Estimates from a network trained on simulations for real and hypothetical materials.

Q: What does ML-r2SCAN meta-GGA give for tetragonal SrYSe2F (P4/nmm, no. 129)?
A: The birefringence is 0.318.